Approximate values from a learned model for real and hypothetical materials (not first-principles results):

Compound; Space group; Method; Refractive index at 589 nm (across c)
Ra2TeS2; I4/mmm, #139; ML-r2SCAN+rVV10 shifted to the HSE06 gap; 2.29
beryllium gallium telluride (BeGa2Te2); I4_1/amd, #141; ML-r2SCAN shifted to the HSE06 gap; 3.91
sodium bismuth thallium bromide (NaBiTl2Br6); R3, #146; ML-r2SCAN+U shifted to the HSE06 gap; 2.21
K2Mg2BiSb; P4mm; ML-r2SCAN shifted to the HSE06 gap + SOC; 3.55